Task: estimate the ML-r2SCAN+rVV10 result for SiBiSb2 in R-3m, rhombohedral.
Answer: rigidity modulus 22.9 GPa

Task: estimate the ML-r2SCAN+rVV10 with HSE06 band edges result for the tetragonal CuInS2(110)/trigonal Te(10-10) interface.
Answer: VBO (CuInS2 relative to Te) -0.59 eV

Q: What does ML-r2SCAN+rVV10 give for LiBBr4(101) in I41/a, tetragonal?
A: The ionization potential (IP) is 7.10 eV.

Task: estimate the ML-r²SCAN result for Mg6RhSi2(112) in P4/mmm, tetragonal.
Answer: meta-GGA (r2SCAN) adsorption energy for *H -0.52 eV

Q: What does ML-r²SCAN give for CuGa8Zn17Ca2K2 in R-3m, rhombohedral?
A: The bulk modulus K is 57 GPa.

Q: What does ML-r²SCAN give for a GaZr gate electrode on amorphous SiO2 (remark: a learned potential made the glass; this method failed a lab check)?
A: The WF_eff is 4.00 eV.

Task: estimate the ML model of the study of adsorption in HSE06 (starting from r2SCAN's structures) result for the (110) surface of CaPd2Al3 in Cm.
Answer: HSE06 adsorption energy of OH -1.70 eV

Task: estimate the ML-r2SCAN+rVV10 result for AuTl2EuRb4Cl8 in Fdd2, orthorhombic.
Answer: average electron effective mass 2.47 m₀

Q: What does ML-r²SCAN give for ordered YZrIn0.125Ga0.875 in P-62m, hexagonal?
A: The unscreened plasma frequency is 1.83 eV.

Task: estimate the ML-r2SCAN+rVV10 result for ordered Mg0.5Cd0.5Te in I-42m, tetragonal.
Answer: rigidity modulus 12.9 GPa

Q: What does ML-r²SCAN give for Ca24Co6Cu3Ir7 in P-4m2?
A: The bulk modulus K is 42.5 GPa.

Q: What does an ML model of the study of a defect (r2SCAN+rVV10, against HSE06's band edges, with one trapped carrier's self-interaction removed) give for Sb on Se's site in NiCr2Se4 in C2/m (remark: further charges may be stable)?
A: The E_form (mid-gap Fermi level, growth conditions favoring the defect) is 1.45 eV.